Q: What does an ML model of a dielectric-dependent hybrid with spin–orbit coupling give for the Y0.5La0.5ScO3–potassium tantalate heterointerface on La0.5Bi0.5Al0.5Sc0.5O3(001) (remark: this method failed a lab check)?
A: The electron barrier from the first layer into the second is -2.71 eV.

Task: estimate the ML model of a dielectric-dependent hybrid with spin–orbit coupling result for La0.5Y0.5Al0.5Ga0.5O3/AgSbO3 on PrScO3(001) (remark: this method failed a lab check).
Answer: electron barrier from the first layer into the second -4.04 eV

Task: estimate the ML model of a dielectric-dependent hybrid with spin–orbit coupling result for PbTiO3/PbTiO3 on SrHfO3(001) (remark: this method failed a lab check).
Answer: electron barrier from the first layer into the second 0.03 eV

Task: estimate the ML model of a dielectric-dependent hybrid with spin–orbit coupling result for the strontium stannate–Ca0.5Ba0.5ZrO3 heterointerface on Sr0.5Ca0.5Zr0.5Ti0.5O3(001) (remark: this method failed a lab check).
Answer: electron barrier from the first layer into the second 1.33 eV

Task: estimate the ML model of a dielectric-dependent hybrid with spin–orbit coupling result for the BiY0.75Al0.25O3–PbTi0.5Hf0.5O3 heterointerface on K0.5Ag0.5SbO3(001) (remark: this method failed a lab check).
Answer: electron barrier from the first layer into the second -0.45 eV

Task: estimate the ML model of a dielectric-dependent hybrid with spin–orbit coupling result for the lead metastannate–Na0.5K0.5SbO3 heterointerface on CaHfO3(001) (remark: this method failed a lab check).
Answer: electron barrier from the first layer into the second -1.99 eV

Q: What does an ML model of a dielectric-dependent hybrid with spin–orbit coupling give for BaTiO3/La0.5Bi0.5ScO3 on NdScO3(001) (remark: this method failed a lab check)?
A: The electron barrier from the first layer into the second is 1.25 eV.

Q: What does an ML model of a dielectric-dependent hybrid with spin–orbit coupling give for the Ag0.5K0.5TaO3–strontium germanate heterointerface on SrSnO3(001) (remark: this method failed a lab check)?
A: The electron barrier from the first layer into the second is -1.46 eV.

Q: What does an ML model of a dielectric-dependent hybrid with spin–orbit coupling give for the Pb0.5Ca0.5ZrO3–strontium stannate heterointerface on BaSn0.25Ti0.75O3(001) (remark: this method failed a lab check)?
A: The electron barrier from the first layer into the second is -1.73 eV.

Task: estimate the ML model of a dielectric-dependent hybrid with spin–orbit coupling result for CaTiO3/Ca0.5Pb0.5ZrO3 on PbSnO3(001) (remark: this method failed a lab check).
Answer: electron barrier from the first layer into the second 1.57 eV

Q: What does an ML model of a dielectric-dependent hybrid with spin–orbit coupling give for the β-In0.5Al0.5GaO3–β-In0.25Al0.75GaO3 heterointerface on β-Al0.75In0.5Ga0.75O3(−201) (remark: this method failed a lab check)?
A: The electron barrier from the first layer into the second is 0.30 eV.

Task: estimate the ML model of a dielectric-dependent hybrid with spin–orbit coupling result for the β-Al1.25In0.25Ga0.5O3–β-Ga1.75Al0.25O3 heterointerface on β-Ga2O3(001) (remark: this method failed a lab check).
Answer: electron barrier from the first layer into the second -0.46 eV

Task: estimate the ML model of a dielectric-dependent hybrid with spin–orbit coupling result for the KNb0.75Ta0.25O3–lanthanum indate heterointerface on Sr0.5Ca0.5SnO3(001) (remark: this method failed a lab check).
Answer: electron barrier from the first layer into the second 2.03 eV

Q: What does an ML model of a dielectric-dependent hybrid with spin–orbit coupling give for the β-Al0.5In0.25Ga1.25O3–β-Al1.5In0.25Ga0.25O3 heterointerface on β-Al1.5Ga0.5O3(001) (remark: this method failed a lab check)?
A: The electron barrier from the first layer into the second is 0.75 eV.

Task: estimate the ML model of a dielectric-dependent hybrid with spin–orbit coupling result for the strontium stannate–CaTi0.5Zr0.5O3 heterointerface on PrScO3(001) (remark: this method failed a lab check).
Answer: electron barrier from the first layer into the second 0.77 eV

Q: What does an ML model of a dielectric-dependent hybrid with spin–orbit coupling give for PbSnO3/KTaO3 on PbHf0.75Ti0.25O3(001) (remark: this method failed a lab check)?
A: The electron barrier from the first layer into the second is 0.06 eV.

Task: estimate the ML model of a dielectric-dependent hybrid with spin–orbit coupling result for the PbSn0.75Zr0.25O3–lead metastannate heterointerface on KTaO3(001) (remark: this method failed a lab check).
Answer: electron barrier from the first layer into the second -0.24 eV

Task: estimate the ML model of a dielectric-dependent hybrid with spin–orbit coupling result for the Na0.5K0.5TaO3–yttrium scandate heterointerface on CaZr0.25Hf0.75O3(001) (remark: this method failed a lab check).
Answer: electron barrier from the first layer into the second 2.82 eV

Q: What does an ML model of a dielectric-dependent hybrid with spin–orbit coupling give for PbZrO3/Ba0.5Ca0.5Hf0.75Ti0.25O3 on KNb0.5Sb0.5O3(001) (remark: this method failed a lab check)?
A: The electron barrier from the first layer into the second is 0.28 eV.

Q: What does an ML model of a dielectric-dependent hybrid with spin–orbit coupling give for β-Al1.25In0.25Ga0.5O3/β-Al1.25In0.5Ga0.25O3 on β-Ga2O3(001) (remark: this method failed a lab check)?
A: The electron barrier from the first layer into the second is -0.21 eV.

Task: estimate the ML model of a dielectric-dependent hybrid with spin–orbit coupling result for β-Al0.25In0.25Ga1.5O3/β-Al1.5In0.5O3 on β-AlGaO3(010) (remark: this method failed a lab check).
Answer: electron barrier from the first layer into the second 0.82 eV

Q: What does an ML model of a dielectric-dependent hybrid with spin–orbit coupling give for β-Al0.75In0.25GaO3/β-Al1.5Ga0.5O3 on β-Ga2O3(010) (remark: this method failed a lab check)?
A: The electron barrier from the first layer into the second is 0.95 eV.

Task: estimate the ML model of a dielectric-dependent hybrid with spin–orbit coupling result for La0.5Bi0.5ScO3/CaSnO3 on CaZr0.5Ge0.5O3(001) (remark: this method failed a lab check).
Answer: electron barrier from the first layer into the second -0.33 eV

Q: What does an ML model of a dielectric-dependent hybrid with spin–orbit coupling give for the KNb0.25Ta0.75O3–calcium stannate heterointerface on SrHfO3(001) (remark: this method failed a lab check)?
A: The electron barrier from the first layer into the second is 0.38 eV.

Task: estimate the ML model of a dielectric-dependent hybrid with spin–orbit coupling result for the lead titanate–K0.5Na0.5Nb0.5Sb0.5O3 heterointerface on CaTiO3(001) (remark: this method failed a lab check).
Answer: electron barrier from the first layer into the second 1.02 eV

Q: What does an ML model of a dielectric-dependent hybrid with spin–orbit coupling give for the potassium niobate–PbTi0.5Zr0.5O3 heterointerface on BaSnO3(001) (remark: this method failed a lab check)?
A: The electron barrier from the first layer into the second is 1.06 eV.

Task: estimate the ML model of a dielectric-dependent hybrid with spin–orbit coupling result for the lanthanum scandate–CaTi0.25Zr0.75O3 heterointerface on Ba0.5Pb0.5Zr0.5Sn0.5O3(001) (remark: this method failed a lab check).
Answer: electron barrier from the first layer into the second -1.65 eV

Task: estimate the ML model of a dielectric-dependent hybrid with spin–orbit coupling result for PbHfO3/SrZrO3 on PbZr0.5Sn0.5O3(001) (remark: this method failed a lab check).
Answer: electron barrier from the first layer into the second 1.18 eV

Q: What does an ML model of a dielectric-dependent hybrid with spin–orbit coupling give for the K0.5Ag0.5Nb0.75Sb0.25O3–NaSb0.5Nb0.5O3 heterointerface on KTa0.75Nb0.25O3(001) (remark: this method failed a lab check)?
A: The electron barrier from the first layer into the second is 0.82 eV.

Task: estimate the ML model of a dielectric-dependent hybrid with spin–orbit coupling result for the Pb0.5Ca0.5SnO3–strontium titanate heterointerface on KNbO3(001) (remark: this method failed a lab check).
Answer: electron barrier from the first layer into the second -0.51 eV

Q: What does an ML model of a dielectric-dependent hybrid with spin–orbit coupling give for the β-Ga0.5Al1.5O3–β-Al0.5In0.25Ga1.25O3 heterointerface on β-Al0.75Ga1.25O3(010) (remark: this method failed a lab check)?
A: The electron barrier from the first layer into the second is -1.34 eV.

Q: What does an ML model of a dielectric-dependent hybrid with spin–orbit coupling give for β-Al0.5In0.25Ga1.25O3/β-AlIn0.25Ga0.75O3 on β-In0.25Ga1.75O3(010) (remark: this method failed a lab check)?
A: The electron barrier from the first layer into the second is 0.38 eV.